{"formula": "WSn2Sc2Am2O13", "sg": "No. 146", "xc": "ML-r2SCAN meta-GGA", "ion-clamped dielectric constant": 5.16}
{"formula": "TiPb2O4", "sg": "No. 135", "xc": "ML-r2SCAN meta-GGA", "electronic contribution to the dielectric constant from r2SCAN": 5.83}
{"formula": "Nb3Ba2RbO10", "sg": "No. 123", "xc": "ML-r2SCANh", "ion-clamped dielectric constant": 4.25}
{"formula": "RhAuCl4", "sg": "No. 15", "xc": "ML-HSE06 hybrid DFT", "ion-clamped dielectric constant": 4.30}
{"formula": "NbTe3Mo4O16", "sg": "No. 146", "xc": "ML-r2SCAN meta-GGA", "electronic contribution to the dielectric constant from r2SCAN": 6.07}
{"formula": "CrInNa2F8", "sg": "No. 65", "xc": "ML-r2SCAN+U+rVV10 and HSE06", "ion-clamped dielectric constant": 2.06}
{"formula": "Be18Si5C14", "sg": "P-4m2", "xc": "ML-r2SCAN meta-GGA", "ion-clamped dielectric constant": 7.19}
{"formula": "Bi2Mg2Ba2Se", "sg": "No. 139", "xc": "ML-HSE06 hybrid DFT", "ion-clamped dielectric constant": 10.3}